Estimates for ideal, clean interfaces

Ag(111) bonded to C-terminated Ti3AlC(001) by estimated r2SCAN+rVV10 (remark: this method has passed no lab check, and failed one on pairs that react) → work of separation W_sep 2.1 J/m^2